Output of a DFT surrogate:

ML-r2SCAN with HSE06 band edges predicts that the F<sub>O</sub> defect in ferroelectric SrBi<sub>2</sub>Nb<sub>2</sub>O<sub>9</sub> (remark: further charges may be stable) has a (+1/0) donor level above the valence band of 3.46 eV.

ML-HSE06 gives the O<sub>i</sub> defect in Sc<sub>4</sub>Al<sub>2</sub>O<sub>9</sub> (space group P2<sub>1</sub>/c) (remark: further charges may be stable) a (+1/0) donor level above the valence band of 1.01 eV.

ML-r2SCAN+rVV10 with HSE06 band edges predicts that the Br<sub>Se</sub> defect in ZnAl<sub>2</sub>Se<sub>4</sub> (space group Pm) (remark: further charges may be stable) has a (+1/0) donor level above the valence band of 2.03 eV.

ML-DD-RSH-CAM predicts that the Mo<sub>Ta</sub> defect in InTaO<sub>4</sub> (space group P2/c) (remark: further charges may be stable) has a (+1/0) donor level above the valence band of 3.79 eV.

ML-r2SCAN+rVV10 with HSE06 band edges gives the S<sub>Cu</sub> defect in NaCuZrS<sub>3</sub> (space group Pnma) (remark: further charges may be stable) a (+1/0) donor level above the valence band of 0.57 eV.

ML-r2SCAN with HSE06 band edges predicts that the Si<sub>P</sub> defect in RuP<sub>3</sub> (space group P-1) (remark: further charges may be stable) has a (+1/0) donor level above the valence band of 0.27 eV.

ML-DD-RSH-CAM predicts that vanadium replacing Mg in BaMg<sub>5</sub>Bi<sub>4</sub> (space group P-3m1) (remark: further charges may be stable) has a (+1/0) donor level above the valence band of 0.01 eV.

ML-HSE06 gives the V<sub>Al</sub> defect in ordered AgAlTe<sub>0.5</sub>Se<sub>1.5</sub> (space group C2) (remark: further charges may be stable) a (+1/0) donor level above the valence band of 0.59 eV.

ML-HSE06 predicts that interstitial O in YMgAuO3 (space group R-3m) (remark: further charges may be stable) has a (+1/0) donor level above the valence band of 0.57 eV.

ML-DD-RSH-CAM gives the H<sub>i</sub> defect in CaCu<sub>2</sub>S<sub>2</sub> (space group P-3m1) (remark: further charges may be stable) a (+1/0) donor level above the valence band of 1.24 eV.

ML-HSE06 predicts that Cl on O's site in CuAsO4 (space group C2/m) (remark: further charges may be stable) has a (+1/0) donor level above the valence band of 1.12 eV.

ML-HSE06 gives the C<sub>N</sub> defect in CdGaON (space group Pca2<sub>1</sub>) (remark: further charges may be stable) a (+1/0) donor level above the valence band of 0.59 eV.